Machine-learning estimates, not calculations

estimated r2SCAN+rVV10 predicts that Immm CsS(011) on R-3c InF3(01-12) has a work of separation of 0.6 J/m². estimated r2SCAN+rVV10 predicts that triclinic HfZrO4 (101) [baddeleyite (-101)] deposited on Se (10-10) has a work of separation of 0.5 J/m². estimated r2SCAN+rVV10 predicts that NbB (010) deposited on Ag2BaSnSe4 (001) (remark: this method failed a lab check: work of separation) has a work of separation of 2.5 J/m². estimated r2SCAN+rVV10 gives Pd (111) deposited on InP (111)B (remark: this method failed a lab check: work of separation) a work of separation of 3 J/m².